Surrogate-model predictions

We ran estimated r2SCAN on cadmium hopping between interstitial positions in Si (net charge 0) and found that its migration barrier is 0.85 eV.

When Ga on Zr's site next to S on O's site in monoclinic ZrO2 [P21/c] is calculated with ML-HSE06, the binding energy (Ga_Zr^{•} + S_O^{••••••} → (Ga_Zr–S_O)^{•••••••}, positive means attraction) is 2.5 eV.

When W migration by the vacancy mechanism in GaSb [F-43m] (zinc-blende, on Ga's site, paired with a vacancy of Ga, charge -2) is calculated with ML-HSE06, the migration barrier is 2.11 eV.

When the hafnium-tantalum pair (Hf_Ga–Ta_Ga) in β-Ga2O3 [C2/m, monoclinic] is calculated with surrogate HSE06, the binding energy (Hf_Ga^{•} + Ta_Ga^{••} → (Hf_Ga–Ta_Ga)^{•••}, positive means attraction) is -0.62 eV.

When Au on Ge's site next to Ga on Si's site in zinc-blende SiGe [F-43m] (an ordered alloy) is calculated with ML-predicted HSE06 (remark: shallow levels aren't counted), the transition level ε(1−/2−) measured from the VBM is 0.79 eV.

We ran ML-predicted r2SCAN on Pt migration by the interstitial mechanism in Cu2O [Pn-3m] (cuprite, charge +1) and found that its migration barrier is 0.73 eV.

We ran ML-estimated HSE06 on the complex formed by substitutional magnesium on the silicon site and interstitial vanadium in 4H-SiC and found that its binding energy (Fermi energy at the conduction band edge, positive means attraction) is 0.93 eV.

We ran ML-predicted HSE06 on the complex formed by substitutional aluminum on the zinc site and interstitial vanadium in ZnO and found that its binding energy (Al_Zn^{•} + vanadium_i^{•} → (Al_Zn–vanadium_i)^{••}, positive means attraction) is -0.67 eV.

We ran surrogate HSE06 on the silicon-tin pair (Si_Al–Sn_Al) in theta-Al2O3 and found that its binding energy (Fermi energy at the conduction band edge, positive means attraction) is 0.58 eV.

When a vacancy of N next to interstitial Be in wurtzite AlN [P63mc] is calculated with ML-HSE06 (remark: shallow levels aren't counted), the transition level ε(3+/2+) measured down from the CBM is 3.3 eV.

We ran estimated HSE06 on the lutetium-nitrogen pair (Lu_Hf–N_O) in HfO2 [Pca21, orthorhombic] (remark: shallow levels aren't counted) and found that its transition level ε(0/1−) measured from the VBM is 2.15 eV.

When ruthenium hopping between interstitial positions in zircon-type HfSiO4 (net charge 0) is calculated with ML-predicted HSE06, the migration barrier is 1.08 eV.

When tantalum hopping between interstitial positions in GaN (singly positive) is calculated with surrogate r2SCAN, the migration barrier is 1.39 eV.

We ran surrogate HSE06 on the arsenic-chromium pair (As_Mo–Cr_i) in 2H-MoS2 [P63/mmc, hexagonal] and found that its binding energy (As_Mo′ + Cr_i^{•} → (As_Mo–Cr_i)^{×}, positive means attraction) is 0.88 eV.

When Sr on Ge's site next to Ti on Ge's site in rutile GeO2 [P42/mnm] is calculated with ML-predicted HSE06, the binding energy (Sr_Ge^{×} + Ti_Ge^{×} → (Sr_Ge–Ti_Ge)^{×}, positive means attraction) is 0.4 eV.

When the calcium-selenium pair (Ca_Ga–Se_O) in InGaZnO4 [P2/m, monoclinic] (chemically ordered alloy) is calculated with ML-HSE06, the binding energy (Ca_Ga′ + Se_O^{•} → (Ca_Ga–Se_O)^{×}, positive means attraction) is 0.64 eV.

When interstitial H next to interstitial Na in α-quartz SiO2 [P3221] is calculated with ML-HSE06, the binding energy (H_i^{•} + Na_i^{•} → (H_i–Na_i)^{••}, positive means attraction) is -1.13 eV.

We ran ML-r2SCAN on migration of the Zr_Zn–V_Zn pair in ZnSe (net charge 0) and found that its migration barrier is 1.6 eV.

When the arsenic-scandium pair (As_Zr–Sc_Hf) in ordered Hf0.5Zr0.5O2 [Pc, monoclinic] (chemically ordered alloy) is calculated with ML-predicted HSE06 (remark: shallow levels aren't counted), the transition level ε(1+/0) measured from the VBM is 0.64 eV.

We ran ML-HSE06 on the lutetium-rhenium pair (Lu_Ti–Re_Ti) in antiferrodistortive SrTiO3 and found that its binding energy (Lu_Ti′ + Re_Ti^{•} → (Lu_Ti–Re_Ti)^{×}, positive means attraction) is 0.01 eV.

We ran ML-estimated HSE06 on Ca on Ga's site next to interstitial Cl in zinc-blende GaAs [F-43m] and found that its binding energy (Ca_Ga′ + Cl_i′ → (Ca_Ga–Cl_i)′′, positive means attraction) is 0.12 eV.

We ran surrogate HSE06 on the tin-zirconium pair (Sn_In–Zr_In) in CuAu-I ordered In0.5Ga0.5As (chemically ordered alloy) and found that its binding energy (Fermi energy at the valence band edge, positive means attraction) is -0.27 eV.

We ran ML-estimated r2SCAN on Ga migration by the interstitial mechanism in WS2 [P63/mmc] (bulk 2H, charge +1) and found that its migration barrier is 1.32 eV.

We ran ML-HSE06 on the silver-copper pair (Ag_Al–Cu_Al) in AlAs and found that its binding energy (neutral pair from neutral constituents, positive means attraction) is 0.37 eV.